Approximate values from a learned model for known or invented materials (not calculations).

| Formula | Space group | System | Functional | Monoisotopic lattice thermal conductivity [W/(m K)] |
|---|---|---|---|---|
| Na$_3$Ga(BO$_3$)$_2$ | P2$_1$/c | at 300 K | ML-r2SCAN | 1.46 |
| RbY$_2$AsS$_2$ | P$\bar{3}$m1 | at 300 K | ML-r2SCAN+rVV10 | 4.7 |
| MnZn2Se3 | Cc | at 300 K | ML-r2SCAN+rVV10 | 11.4 |
| KNbCl3 | P-1 | at 300 K | ML-r2SCAN | 0.83 |
| Mg$_2$InAsO$_6$ | R3 | at 300 K | ML-r2SCAN | 10.8 |
| Li2AcAlS4 | Ama2 | at 300 K | ML-r2SCAN+rVV10 | 2.50 |
| ZnScCrS$_4$ | Imma | at 300 K | ML-r2SCAN+rVV10 | 12.6 |
| CsGaPH | P3m1 | at 300 K | ML-r2SCAN | 4.4 |